Output of a DFT surrogate for real and hypothetical materials (not simulated directly)

ML-r²SCAN run on Rb₂SnO₂ (P2₁2₁2₁) finished: static εr = 8.4
ML-r²SCAN run on SrRh₃GaS₃(100) surface (Pm3̄m) finished: surface energy γ = 0.67 J/m2